Q: What does ML-HSE06 give for Cu₂Fe₂Mo₃O₁₂ [Pbcn, #60]?
A: The predicted band gap is 2.16 eV.

Task: estimate the ML-HSE06 result for Rb4ZnBi2 [C2221].
Answer: predicted band gap 0.93 eV

Task: estimate the ML-HSE06 result for Fe6Al2O9 [R-3].
Answer: predicted band gap 2.45 eV

Task: estimate the ML-HSE06 result for Cs₄PbBr₆ [R-3c, #167].
Answer: predicted band gap 4.70 eV